Surrogate-model predictions

orthorhombic HfSi(110) deposited on WC-type MoP(10-10) by surrogate r2SCAN+rVV10 → work of separation (WoS) 2.55 J/m2
tetragonal MoO2(001) deposited on tetragonal Mo5Si3(100) by surrogate r2SCAN+rVV10 → work of separation (WoS) 3.04 J/m2
C2/m NbAs2(20-1) on I4/m Ti4O5(001) by surrogate r2SCAN+rVV10 → work of separation (WoS) 2.23 J/m2
CsCl-type PrHg(110) deposited on marcasite-type NiSb2(101) by surrogate r2SCAN+rVV10 → work of separation (WoS) 1.87 J/m2